Learned estimates of DFT results for real and hypothetical materials (not simulated directly)

[ML-DFT (r2SCAN)] Ti4AlGeN2 (No. 187): interband ε2 (0.5 eV) = 46